ML estimates for possibly hypothetical materials:

## F9H8MnO8 (P-1)
ML-r2SCAN+rVV10 results
predicted least direct gap: 1.00 eV

## CrCuKF6 (P-31c)
ML-DFT-HSE06 results
predicted least direct gap: 4.17 eV